- R-3 NiTiO3(10-11) covered by P63/mmc Hf(0001): ML-r²SCAN+rVV10 (remark: this method failed a lab check) ideal work of separation (W_sep) 3.47 J/m2
- I41/a BaMoO4(101) covered by C2/m TiO(001): ML-r²SCAN+rVV10 (remark: this method failed a lab check) ideal work of separation (W_sep) 1.27 J/m2
- orthorhombic NbInCa2O6 [Cmc21], at 300 kelvin: ML-r2SCAN isotopically pure κph 2.56 W/m-K
- Si0.75Ge0.21875Sn0.03125/Si0.03125Ge0.96875 on GaAs(001): ML-HSE06 + SOC (remark: this method failed a lab check) valence-band offset (Si0.75Ge0.21875Sn0.03125 minus Si0.03125Ge0.96875) -0.43 eV
- orthorhombic TaHfAs [Pnma]: ML-r2SCAN compression modulus 182 GPa
- silicon aluminum tantalum oxynitride glass (Al/(Si+Al+Ta) = 0.25, Ta/(Si+Al+Ta) = 0.14, N/(N+O) = 0.33): ML-r2SCAN (remark: a learned potential made the glass) estimated bandgap energy with band tails included 2.70 eV
- amorphous Si59Ta32Al9 oxynitride with 17% N: an ML model of a learned potential dens. 4.09 g/cm^3
- a-SiO2/a-HfO2 heterostructure with a ternary oxide interlayer of 75 cation% Ti and 25 cation% Sm: ML-r2SCAN (remark: a learned potential made the glass; this method failed a lab check; the HfO2 is largely crystalline) shift in threshold voltage -0.159 V
- Si0.49P0.29Al0.22O2.04 glass: ML-r2SCAN (remark: a learned potential made the glass) dielectric constant κ (static) 4.24
- orthorhombic Y2Te2S [Pmmn]: ML-G0W0 with spin-orbit coupling estimated energy gap 1.42 eV
- ScRhSe [F-43m], (110) surface: ML-r²SCAN+rVV10 E_vac − E_VBM 3.55 eV
- cubic ZnCuRhNi [F-43m], (111) face: ML-RPBE DFT-RPBE adsorption energy E_ads of N 0.14 eV
- trigonal SnInSe3 [P-31m], Sb_Sn: ML-DD-RSH-CAM (remark: further charges may be stable) charge-state transition level (+/0) referenced to the VBM 1.10 eV
- trigonal IrTe3 [P-3m1]: ML-r2SCAN shear modulus μ 21.3 GPa
- W3Y on amorphous HfSiO4: ML-r2SCAN (remark: a learned potential made the glass) unrelaxed W_sep 2.29 J/m2
- triclinic Ca4Sr4Se7S [P1], pair of S_Se and Se_S antisite defects, charge: 0: ML-r²SCAN+rVV10 total energy change on exchanging the positions of two nearby atoms -0.09 eV